Output of a DFT surrogate for possibly hypothetical materials (not calculations).

According to ML-DFT (r2SCAN), NiAl$_{3}$N$_{4}$ (P3m1) has an E$_{coh}$ per atom of 5.46 eV atom⁻¹.